Values estimated by a neural network for materials that may not exist (not calculations).

HgTcCl$_6$ (mercury technetium chloride) (space group R$\bar{3}$m) by ML-r2SCAN shifted to the HSE06 gap -> Abbe number 9.4
FeCoRh2 (space group P4/mmm) by ML-r²SCAN -> resistivity times mean free path along worst axis 11.2 ×10⁻¹⁶ Ω m²
ZnTh4(AsO4)6 (space group P1) by ML-r²SCAN -> magnetic moment 0.000 μB/atom
Sr5Sb2O2 (space group P4/mmm) by ML-r2SCAN+rVV10 -> gap slope with pressure -29 meV/GPa